BiMnGaO₅ in Pbam was studied in ML-r²SCAN+U, where its volume equals 11.4 Å3/atom.
PtCu₆Si₂ in Cmcm was studied in ML-r2SCAN meta-GGA, where its volume equals 12.3 Å3/atom.
SrTb₃Mg in Pm3̄m was studied in ML-r2SCAN meta-GGA, where its volume equals 34.8 Å3/atom.
IrPd₃Sb₄ in P3̄m1 was studied in ML-r2SCAN meta-GGA, where its volume equals 20.5 Å3/atom.